ML-r²SCAN predicts that Hf2GeB2 in P63/mmc has an unscreened plasma energy (minimum over polarisation directions) of 4.08 eV. ML-r²SCAN predicts that Ba7InCu11Pd3 in C2/m has an unscreened plasma energy (minimum over polarisation directions) of 2.03 eV. ML-r²SCAN gives Sc2Ir5GaSi2 in P4/mbm an unscreened plasma energy (minimum over polarisation directions) of 1.64 eV. ML-r²SCAN predicts that ZrNbCu2Ge4 in P4mm has an unscreened plasma energy (minimum over polarisation directions) of 1.77 eV. ML-r²SCAN gives MnFeCo2Si2 in P-42m an unscreened plasma energy (minimum over polarisation directions) of 3.12 eV. ML-r²SCAN predicts that YbNiCa4 in Cmcm has an unscreened plasma energy (minimum over polarisation directions) of 2.13 eV. ML-r²SCAN gives Sc3Au7Si4 in C2/m an unscreened plasma energy (minimum over polarisation directions) of 2.67 eV. ML-r²SCAN gives ZrNi6Zn6 in Immm an unscreened plasma energy (minimum over polarisation directions) of 2.84 eV. ML-r²SCAN predicts that Cu3Pd2ZnIn3 in P-62m has an unscreened plasma energy (minimum over polarisation directions) of 6.20 eV. ML-r²SCAN predicts that SrNi3Al in Cmce has an unscreened plasma energy (minimum over polarisation directions) of 2.43 eV. ML-r²SCAN gives Cd5Rh4Pt in P4/mmm an unscreened plasma energy (minimum over polarisation directions) of 4.92 eV. ML-r²SCAN gives TaRuIrGa in I-4m2 an unscreened plasma energy (minimum over polarisation directions) of 1.85 eV. ML-r²SCAN predicts that Au10Al2Bi in Fmmm has an unscreened plasma energy (minimum over polarisation directions) of 4.60 eV. ML-r²SCAN gives TaNiAl in Pnma an unscreened plasma energy (minimum over polarisation directions) of 2.27 eV. ML-r²SCAN predicts that Sr2Cu9Sn9Bi in P-3m1 has an unscreened plasma energy (minimum over polarisation directions) of 3.10 eV. ML-r²SCAN gives La2IrB10 in Pbam an unscreened plasma energy (minimum over polarisation directions) of 2.76 eV. ML-r²SCAN predicts that La2Sc2InNi10P7 in P-4m2 has an unscreened plasma energy (minimum over polarisation directions) of 1.88 eV. ML-r²SCAN gives Y2FeZn6 in C2/m an unscreened plasma energy (minimum over polarisation directions) of 2.59 eV. ML-r²SCAN gives Ti12InSnSb4 in Cmmm an unscreened plasma energy (minimum over polarisation directions) of 1.57 eV. ML-r²SCAN gives Zr6NiIn5 in Cmmm an unscreened plasma energy (minimum over polarisation directions) of 2.49 eV. ML-r²SCAN predicts that La3Ag2Ga7 in R-3m has an unscreened plasma energy (minimum over polarisation directions) of 3.31 eV. ML-r²SCAN+rVV10 gives Y5PSe5 in C2/m an unscreened plasma energy (minimum over polarisation directions) of 3.13 eV. ML-r²SCAN gives V5PtRu4 in P4/mmm an unscreened plasma energy (minimum over polarisation directions) of 3.13 eV. ML-r²SCAN predicts that TaV4CrMoWC6 in Cmcm has an unscreened plasma energy (minimum over polarisation directions) of 2.70 eV. ML-r²SCAN gives ZrTi3Sb2P2 in P3m1 an unscreened plasma energy (minimum over polarisation directions) of 2.00 eV. ML-r²SCAN predicts that Sr5Sn2 in Ibam has an unscreened plasma energy (minimum over polarisation directions) of 0.91 eV. ML-r²SCAN predicts that MgAgSc2 in Cmcm has an unscreened plasma energy (minimum over polarisation directions) of 2.54 eV. ML-r²SCAN gives TiV5K2 in P-4m2 an unscreened plasma energy (minimum over polarisation directions) of 1.06 eV. ML-r²SCAN gives BaInGe2 in Cmmm an unscreened plasma energy (minimum over polarisation directions) of 2.61 eV. ML-r²SCAN predicts that MgAl9Ga3Cu2 in R-3m has an unscreened plasma energy (minimum over polarisation directions) of 6.08 eV. ML-r²SCAN predicts that Y6CoIn in P4/mmm has an unscreened plasma energy (minimum over polarisation directions) of 1.76 eV. ML-r²SCAN gives BaAg4Si2 in Cmmm an unscreened plasma energy (minimum over polarisation directions) of 5.09 eV.